Machine-learning estimates, not calculations

## zircon-type HfSiO4, Ti_Hf substitutional defect directly beside the Sb_Si substitutional defect
ML-predicted HSE06 results
charge-conserving binding energy for Sb_Si(-1) + Ti_Hf(-2) → Sb_Si–Ti_Hf(-3): 0.04 eV

## SiC in P63mc, Mn migration by the interstitial mechanism, 4H, charge 0
estimated HSE06 results
migration barrier: 2.41 eV

## quartz (SiO2) in P3221, nearest-neighbor pair of interstitial O and a B_Si substitution
estimated HSE06 results
remark: shallow levels aren't counted
transition level for +1/0 relative to the VBM: 1.23 eV

## ZnS in F-43m, nickel migration by the vacancy mechanism, zinc-blende, on Zn's site, paired with a vacancy of Zn, charge 0
surrogate HSE06 results
migration barrier: 1.6 eV

## zinc-blende GaAs in F-43m, extra, interstitial chromium atom beside silicon on the gallium site
ML-HSE06 results
binding energy, neutral complex from neutral partners: 0.2 eV

## c-Si, extra Fe atom between lattice sites and La occupying one Si site side by side
ML-predicted HSE06 results
remark: shallow levels aren't counted
CBM-referenced depth of ε(+1/0): 0.52 eV

## tetragonal SrTiO3, 1NN complex of Hf on the Sr sublattice with an extra Ni atom between lattice sites
surrogate HSE06 results
binding energy (positive if they attract) (Fermi level at the conduction band's bottom): 0.41 eV

## AlAs in F-43m, germanium migration by the interstitial mechanism, zinc-blende, charge +4
surrogate r2SCAN results
migration enthalpy: 1.94 eV

## germanium, Li on Ge's site next to interstitial C
ML-predicted HSE06 results
Fermi-level-dependent binding energy at the valence band's top: 2.09 eV

## β-Ga2O3 in C2/m, Na replacing a Ga atom next to Sn on the Ga site
estimated HSE06 results
binding energy (positive if they attract) (Na_Ga(-2) + Sn_Ga(+1) → Na_Ga–Sn_Ga(-1)): 0.87 eV

## α-Al2O3 in R-3c, Be on Al's site next to Ti on Al's site
ML-HSE06 results
binding energy (attraction positive) for Be_Al(-1) + Ti_Al(0) → Be_Al–Ti_Al(-1): 0.21 eV

## wurtzite AlN, Cd at a site normally held by Al as a nearest neighbour of a vacancy left by a missing N atom
surrogate HSE06 results
binding energy associated with Cd_Al(-1) + v_N(-1) → Cd_Al–v_N(-2): 0.86 eV

## wurtzite GaN, interstitial F and C occupying one N site side by side
ML-estimated HSE06 results
energy gain upon C_N(0) + F_i(0) → C_N–F_i(0): 1.78 eV

## ZnTe in F-43m, migration of interstitial S, zinc-blende, charge -2
estimated HSE06 results
kinetic barrier to long-range diffusion: 1.33 eV

## rhombohedral LiTaO3, Pd_i in the 0 charge state
ML-estimated HSE06 results
kinetic barrier to long-range diffusion: 0.76 eV

## HfO2 in P21/c, vanadium migration by the interstitial mechanism, monoclinic, charge +2
ML-predicted r2SCAN meta-GGA results
migration barrier: 2.97 eV